Estimates for ideal, clean interfaces

Crystal  Theory  Remark  Interface separation energy [J/m^2]
orthorhombic IrSi(011)/rhombohedral Bi₂Te₂S(0001) junction  ML-r2SCAN+rVV10  this method failed a lab check: work of separation  0.56
rhombohedral HgIn(011̄2)/hexagonal BaAg₅(101̄0) junction  ML-r2SCAN+rVV10  -  1.41
cubic Ag(110)/cubic Ti₃InN(100) junction  ML-r2SCAN+rVV10  -  2.23
P63/mmc Zr(10-10) on Cmc21 Zn2PN3(100)  ML-r2SCAN+rVV10  this method failed a lab check: work of separation  2.93
cubic NbN(100)/cubic SrZrO₃(100) junction  ML-r2SCAN+rVV10  this method failed a lab check: work of separation  1.33
orthorhombic MoP₂(010)/hexagonal ZrTe(112̄0) junction  ML-r2SCAN+rVV10  -  1.82
trigonal Ni₂In₃(101̄0)/hexagonal CuS(0001) junction  ML-r2SCAN+rVV10  -  1.7
orthorhombic NiSb₂(010)/cubic TaIr₃(100) junction  ML-r2SCAN+rVV10  -  3.17
cubic Tl₂PtCl₆(111)/tetragonal LaOF(101) junction  ML-r2SCAN+rVV10  -  0.54
orthorhombic Co₂Si(101)/orthorhombic IrGe(001) junction  ML-r2SCAN+rVV10  -  3.8
tetragonal In(110)/monoclinic BiVO₄(111̄) junction  ML-r2SCAN+rVV10  this method failed a lab check: work of separation  0.61
rhombohedral PdCoO₂(0001)/tetragonal AgInSe₂(101) junction  ML-r2SCAN+rVV10  this method failed a lab check: work of separation  2.51
cubic LaMg(100)/cubic SrPd₂(100) junction  ML-r2SCAN+rVV10  -  2.46
cubic NdSe(100)/cubic C(110) junction  ML-r2SCAN+rVV10  this method failed a lab check: work of separation  2.37
orthorhombic TiSi(110)/rhombohedral MgTiO₃(101̄4) junction  ML-r2SCAN+rVV10  this method failed a lab check: work of separation  1.65
cubic HgF₂(100)/tetragonal PbTiO₃(210) junction  ML-r2SCAN+rVV10  -  1.6